Within ML-DFT (r2SCAN), rhombohedral CaIr3Si7 (R-3c, no. 167) is found to have an estimated VBM–CBM gap of 0.00 eV. the ScLuO3–NaSbO3 heterointerface on a (001) Ba0.5Sr0.5HfO3 substrate was studied in an ML model of a dielectric-dependent hybrid + spin-orbit coupling (remark: this method failed a lab check), where its conduction band discontinuity ΔEc (positive if higher in NaSbO3) equals -4.04 eV. Within ML-DFT (r2SCAN), ZrPt3/GaN(0001) is found to have an interfacial energy of 1.36 J/m^2. monoclinic Ca2H3B5O11 (C2, no. 5) was studied in ML-DFT (r2SCAN), where its me* equals 0.62 m0.